Estimated by a model fitted to DFT

## Cmcm Pd3Te2(010) on F-43m GaAs(110)
estimated r²SCAN+rVV10 results
remark: this method failed a lab check: work of separation
work per unit area to separate the interface into two free surfaces: 1.16 J m-2

## Cmcm Nb2B3(010) on I4/mmm HfH2(112)
estimated r²SCAN+rVV10 results
work per unit area to separate the interface into two free surfaces: 3.8 J m-2

## orthorhombic Cu₂SnTe₃(101)/tetragonal CaMoO₄(112) stack
estimated r²SCAN+rVV10 results
remark: this method failed a lab check: work of separation
work per unit area to separate the interface into two free surfaces: 0.45 J m-2

## P-3m1 SiTe2(10-10) on Fm-3m LaMg3(110)
estimated r²SCAN+rVV10 results
work per unit area to separate the interface into two free surfaces: 1.75 J m-2